Surrogate-model predictions

formula & symmetry & system & functional & result \\
\hline
Sc2O3 & - & B interstitial in charge state -1, bixbyite & estimated HSE06 & diffusion barrier 1.98 eV \\
wurtzite AlN & P63mc & Ca occupying one Al site as a nearest neighbour of a single Sc atom replacing Al & ML-HSE06 & energy lowering upon pairing, Ca_Al(+1) + Sc_Al(0) → Ca_Al–Sc_Al(+1) 0.06 eV \\